Rough figures, taken from calculations and perturbed at random

sphalerite-type cadmium telluride, Na_Cd-V_Cd associate by approximate HSE06 hybrid DFT → complex binding energy for neutral pair from neutral constituents (positive if bound) 0.78 eV
wurtzite gallium nitride in P63mc, In_Ga-P_N associate by approximate HSE06 hybrid DFT → complex binding energy for (In_Ga-P_N) (q = +1) formed from In_Ga (q = 0) + P_N (q = +1) (positive if bound) -0.07 eV
cubic Sc2O3 in Ia-3, N on O's site next to Zr on Sc's site by approximate HSE06 hybrid DFT → complex binding energy for (N_O-Zr_Sc) (q = -2) formed from N_O (q = -1) + Zr_Sc (q = -1) (positive if bound) 0.23 eV
HfO2 (hafnium oxide) in Pca21, La_Hf-Mg_Hf associate by approximate HSE06 hybrid DFT (remark: the host may rearrange around Mg_Hf(0)) → complex binding energy for neutral pair from neutral constituents (positive if bound) 1.1 eV
beta-gallium oxide in C2/m, Ge_Ga-S_O associate by approximate HSE06 hybrid DFT → complex binding energy for EF = Ev + Eg/2 (positive if bound) -0.18 eV
wurtzite AlN in P63mc, Hf on Al's site next to Sc on Al's site by approximate HSE06 hybrid DFT → complex binding energy for (Hf_Al-Sc_Al) (q = +1) formed from Hf_Al (q = +1) + Sc_Al (q = 0) (positive if bound) -0.09 eV
monoclinic ZrO2 in P21/c, Ga on Zr's site next to La on Zr's site by approximate HSE06 hybrid DFT → complex binding energy for (Ga_Zr-La_Zr) (q = -2) formed from Ga_Zr (q = -1) + La_Zr (q = -1) (positive if bound) 0.75 eV
HfZrO4 in Pc, Sc on Hf's site next to Ta on Hf's site, an ordered alloy by approximate HSE06 hybrid DFT (remark: some electrons of Sc_Hf–Ta_Hf(-4) may be the host's own; some electrons of Ta_Hf(-3) may be the host's own) → complex binding energy for (Sc_Hf-Ta_Hf) (q = -4) formed from Sc_Hf (q = -1) + Ta_Hf (q = -3) (positive if bound) -0.63 eV